amorphous Sb27Ge45Se28 was studied in ML-r2SCAN+rVV10 (remark: a learned potential made the glass), where its energy of formation equals 0.0 eV atom⁻¹.
Within ML-r2SCAN+rVV10, amorphous 67Al2O3–33In2O3 (mol%) (remark: a learned potential made the glass) is found to have an energy of formation of -2.7 eV atom⁻¹.
Within ML-r2SCAN+rVV10, amorphous In39Ga31Sn30 oxide (remark: a learned potential made the glass) is found to have an energy of formation of -1.8 eV atom⁻¹.
amorphous 28La2O3–40SiO2–26.7TiO2–5.3B2O3 (mol%) was studied in ML-r2SCAN+rVV10 (remark: a learned potential made the glass), where its energy of formation equals -3.4 eV atom⁻¹.
Within ML-r2SCAN+rVV10, amorphous 31.5B2O3–46.2ZnO–22.3Al2O3 (mol%) (remark: a learned potential made the glass) is found to have an energy of formation of -2.5 eV atom⁻¹.
amorphous 45TeO2–20.2Ta2O5–19.4Bi2O3–15.5Nb2O5 (mol%) was studied in ML-r2SCAN+rVV10 (remark: a learned potential made the glass), where its energy of formation equals -2.1 eV atom⁻¹.
amorphous Fe76Si7B9Hf8 was studied in ML-DFT-r2SCAN (remark: a learned potential made the glass), where its energy of formation equals 0.0 eV atom⁻¹.
amorphous 91Ta2O5–9Y2O3 (mol%) was studied in ML-r2SCAN+rVV10 (remark: a learned potential made the glass), where its energy of formation equals -3.1 eV atom⁻¹.
amorphous Ca65B21Nb14 was studied in ML-DFT-r2SCAN (remark: a learned potential made the glass), where its energy of formation equals 0.0 eV atom⁻¹.
amorphous B56Fe22N22 (2.363 g/cc) was studied in ML-r2SCAN+rVV10 (remark: a learned potential made the glass), where its energy of formation equals -0.2 eV atom⁻¹.
amorphous Ti49Ca36Mo15 was studied in ML-DFT-r2SCAN (remark: a learned potential made the glass), where its energy of formation equals 0.3 eV atom⁻¹.
amorphous Al60Hf32Sr8 oxide was studied in ML-r2SCAN+rVV10 (remark: a learned potential made the glass), where its energy of formation equals -3.4 eV atom⁻¹.